These calculated values have been blurred a little, so none is exact

Compound	Space group	System	Theory	Remark	Result
wurtzite GaN	P63mc	C on Ga's site next to F on N's site	approximate HSE06	-	binding energy of the complex (positive = bound) for (C(Ga)–F(N)) (q = 0) from C(Ga) (q = +1) + F(N) (q = 0) + e⁻ 1.85 eV
sapphire (aluminum(III) oxide)	-	H–Mg complex (H(i)–Mg(Al))	approximate HSE06	-	binding energy of the complex (positive = bound) for p-type limit, EF = Ev 0.78 eV
m-hafnium(IV) oxide	-	Sc–N complex (Sc(Hf)–N(O))	approximate HSE06	-	binding energy of the complex (positive = bound) for (N(O)–Sc(Hf)) (q = +1) from N(O) (q = +2) + Sc(Hf) (q = -1) 0.77 eV
monoclinic zirconium(IV) oxide	P21/c, No. 14	Ge–C complex (Ge(Zr)–C(O))	approximate HSE06	the host may rearrange around C_O(+4)	binding energy of the complex (positive = bound) for (C(O)–Ge(Zr)) (q = +4) from C(O) (q = +4) + Ge(Zr) (q = 0) 1.85 eV
rhombohedral LaAlO3	R-3c	Mg on Al's site next to Mg on Al's site	approximate HSE06	the host may rearrange around Mg_Al–Mg_Al(+1)	binding energy of the complex (positive = bound) for (Mg(Al)–Mg(Al)) (q = +1) from Mg(Al) (q = 0) + Mg(Al) (q = +1) 0.93 eV
beta-gallium sesquioxide	-	vacancy–Zn complex (V(Ga)–Zn(Ga))	approximate HSE06	Zn_Ga–v_Ga(+2) can rearrange into a lower defect; the host may rearrange around Zn_Ga–v_Ga(+2); Zn_Ga–v_Ga can rearrange into a lower defect; v_Ga(+2) can rearrange into a lower defect; the host may rearrange around v_Ga(+2); v_Ga can rearrange into a lower defect	binding energy of the complex (positive = bound) for Fermi level at the host's own trapped hole's level 0.61 eV
hafnium zirconate	Pc, No. 7	Mg–C complex (Mg(Hf)–C(O)), ordered arrangement of the alloy atoms	approximate HSE06	-	binding energy of the complex (positive = bound) for (C(O)–Mg(Hf)) (q = -2) from C(O) (q = 0) + Mg(Hf) (q = -2) 0.15 eV
diamond cubic Si	Fd-3m	Pt on Si's site next to a vacancy of Si	approximate HSE06	-	binding energy of the complex (positive = bound) for (Pt(Si)–V(Si)) (q = -2) from Pt(Si) (q = -1) + V(Si) (q = -1) 4.12 eV
zinc-blende GaAs	F-43m	Be on Ga's site next to Si on As's site	approximate HSE06	-	binding energy of the complex (positive = bound) for EF = Ev + Eg/2 -0.35 eV
2H-aluminium nitride	-	Sc–Mg complex (Sc(Al)–Mg(Al))	approximate HSE06	-	binding energy of the complex (positive = bound) for neutral pair from neutral constituents 0.47 eV
alpha-quartz silicon(IV) oxide	P3221, No. 154	K–Mg complex (K(i)–Mg(Si))	approximate HSE06	the host may rearrange around K_i(-1)	binding energy of the complex (positive = bound) for n-type limit, EF = Ec 0.29 eV
4H-carborundum	-	C–Al complex (C(i)–Al(Si))	approximate HSE06	-	binding energy of the complex (positive = bound) for (Al(Si)–C(i)) (q = +3) from Al(Si) (q = 0) + C(i) (q = +2) + h⁺ 1.42 eV